# Learned estimates of DFT results for known or invented materials

Within ML-DFT-r2SCAN, Ca in an hcp Co matrix (T = 900 K) is found to have a grain-boundary segregation free energy ΔG_seg of -1.33 eV.

Within an ML model of a learned potential, Ge₂₃Sb₁₅Se₆₂ glass is found to have a density ρ of 4.51 g cm⁻³.

As on Se's site in CaFeOSe (Cmc21) (in the growth that favours it most) was studied in ML-r²SCAN with HSE06 band edges (remark: further charges may be stable), where its defect formation energy at mid-gap equals 0.67 eV.

Within ML-DFT-r2SCAN, the (20-1) surface of La15YAl10Ir11 (C2/m) is found to have an electron work function of 2.70 eV.

Within ML-r²SCAN with HSE06 band edges, Na replacing Cd (Na_Cd) in tetragonal ordered Mg₀.₅Hg₀.₂₅Cd₀.₂₅S (No. 121) (in the growth that favours it most) (remark: further charges may be stable) is found to have a defect formation energy at mid-gap of 0.72 eV.

Within ML-r²SCAN+rVV10 with HSE06 band edges, Pd (001) on an Al₂O₃ (0001) (corundum type) substrate is found to have a Schottky barrier to the conduction band of 5.66 eV.

amorphous Si59Y28Ge13 oxide was studied in ML-r²SCAN with HSE06's shift (remark: a learned potential made the glass; this method failed a lab check), where its predicted optical band gap (Tauc) equals 6.07 eV.

Fe dissolved in Cu at 500 K was studied in ML-DFT-r2SCAN, where its grain-boundary segregation free energy ΔG_seg equals -0.15 eV.